Machine-learning estimates:

- Zr3Ga6Al2 [Im-3m]: ML-r2SCAN, quasi-harmonic to first order r²SCAN orientation-averaged coefficient of linear thermal expansion at room temperature 13 ×10⁻⁶ K⁻¹
- TiMnP2Ru2 [Cmcm]: ML-r2SCAN formation energy per atom -0.8 eV atom⁻¹
- a-Ta-Mo-Nb (9 at.% Mo and 8 at.% Nb, balance Ta): ML-r2SCAN (remark: a learned potential made the glass; the modulus is about 15% above a fully relaxed glass's) Young's modulus 136 GPa
- melt-quenched amorphous ZrAlHfON (27.4 at.% Zr, 4.6 at.% Al, 3.6 at.% Hf, 55.4 at.% O and 9 at.% N): ML-r2SCAN (remark: a learned potential made the glass) low-frequency dielectric constant 23
- Zn4Se3S [Pmm2]: ML-r2SCAN r2SCAN-calculated ε_inf 6.2
- Sr2BP2F [Pnma], neutral F vacancy, F-rich conditions: ML-r2SCAN E_f 6.5 eV
- TiSe/InAlAs2(110) metal-semiconductor junction: ML-r2SCAN interfacial energy per unit area (γ_int) 0.7 J/m2
- barium metatitanate (BaTiO3) [P4mm], (001) facet, from the bulk band edges: ML-r2SCAN valence band maximum below the vacuum level 3.8 eV
- tetragonal Ti5Se4(100)/tetragonal Cu2ZnSiTe4(001): ML-r2SCAN+rVV10 (remark: this method failed a lab check) work of separation (WoS) 0.5 J/m2
- Cs4KBRu2O8 [C2/m]: ML-r2SCAN modulus of elasticity in shear 13 GPa
- Rb4OF2 [Cmmm]: ML-r2SCAN+rVV10 (remark: without LO-TO splitting) highest phonon wavenumber at q = 0 (without LO–TO splitting) 309 cm-1
- KNbO3/BiAl0.25Sc0.75O3 heterojunction, coherently strained to (001)-oriented BaTi0.5Ge0.5O3: an ML model of a dielectric-dependent hybrid with spin–orbit coupling (remark: this method failed a lab check) conduction band lineup (BiAl0.25Sc0.75O3 measured from KNbO3) 1.3 eV
- PbHf3S4F6 [P21]: ML-r2SCAN electron band mass 1.3 m₀
- cubic YMg(110)/fcc Cu(111), lattice match 3: ML-r2SCAN+rVV10 (remark: this method failed a lab check) work of separation (WoS) 2.8 J/m2
- Nd3MgTe4 [P6_3/mmc]: ML-r2SCAN+rVV10 modulus of elasticity in shear 27 GPa
- Pt5Ga3 on CdS(0001): ML-r2SCAN interfacial energy per unit area (γ_int) 0.8 J/m2
- GaAs/Hg0.5Zn0.5S0.9375Se0.0625 heterojunction, coherently strained to (110)-oriented GaAs: ML-HSE06 with spin–orbit coupling (remark: this method failed a lab check) conduction band lineup (Hg0.5Zn0.5S0.9375Se0.0625 measured from GaAs) -0.7 eV
- FeSi6P4 [P1], P vacancy: ML-DD-RSH-CAM (remark: further charges may be stable) (0/+) level relative to the valence band maximum 0.6 eV
- NaY2TiO5Cl [P4/nmm], neutral O vacancy, O-rich: ML-r2SCAN E_f 6.0 eV
- VInZnF6 [C2], (111) facet: ML-r2SCAN+U surface energy σ 0.3 J/m2
- Fr3TeF8 [I-42m], (001) facet: ML-r2SCAN surface energy σ 0.1 J/m2
- crystalline Ta3Mo on amorphous Al2O3 with 2 O/nm² between them: ML-r2SCAN (remark: a learned potential made the glass) unrelaxed work of separation 2.5 J/m2
- Si0.6875Ge0.28125Sn0.03125/SiGe (90.625% Ge) heterojunction, coherently strained to (001)-oriented Ge: ML-HSE06 with spin–orbit coupling (remark: this method failed a lab check) conduction band lineup (Si0.09375Ge0.90625 measured from Si0.6875Ge0.28125Sn0.03125) 0.5 eV
- AlGaN2 [I-42d], substitutional Si impurity at the Ga site: ML-r2SCAN with HSE06 band edges (remark: further charges may be stable) (0/+) level relative to the valence band maximum 4.2 eV